Note: every value here is a machine-learned estimate of the named method's result; none was calculated or measured. Some random noise has been added.

What does ML-DFT-HSE06 give for the complex binding energy (positive if bound) for neutral pair from neutral constituents of carbon substituting for germanium paired with cobalt substituting for silicon (C_Ge–Co_Si) in zincblende Si0.5Ge0.5 (long-range-ordered alloy)? about 0.3 eV.
For the interfacial work of separation (both surfaces relaxed, impurity retained by the one that binds it more strongly) for the interface between rhodium(111) and titanium nitride (001) containing Zr at an areal density of 3.4 nm^-2 (remark: this method has passed no lab check, and failed one on pairs that react), the ML-r2SCAN+rVV10 value is 2.9 J/m2.
Note on a vacancy with three Al and one Sb on neighbouring lattice sites in α-Ge (remark: all defects neutral): total binding energy with ML-DFT-HSE06 is 3.2 eV.
The entry for the silver(001)/baddeleyite-structured zirconia(-111) junction incorporating B at 11.3 atoms per nm² (remark: not checked against measurements) records the ML-DFT-r2SCAN relaxed separation work as 1.0 J/m2.
According to ML-DFT-HSE06, the association energy for neutral pair from neutral constituents (isolated defects minus complex) for a complex of Cd on a lattice site and Ta on a lattice site in α-Ge equals about 0.8 eV.
In the case of a nearest-neighbor Vac_Zn–Se_O pair in wurtzite zinc monoxide (P63mc), the pairing energy (neutral pair from neutral constituents, isolated defects minus complex) from ML-DFT-HSE06 is 1.27 eV.
The complex binding energy (neutral pair from neutral constituents, positive means attraction) obtained with ML-DFT-HSE06 for a Ge(In)-Ti(In) pair in CuAu-type In0.5Ga0.5As (chemically ordered alloy) is 0.3 eV.
ML-DFT-HSE06 puts the interstitial detachment energy (cost of moving the added interstitial far from the cluster, all species neutral) for the defect in diamond cubic Si (Fd-3m) made by adding the Zr_i defect to a vacant site bordered by two Ga in substitutional positions at 2.39 eV.
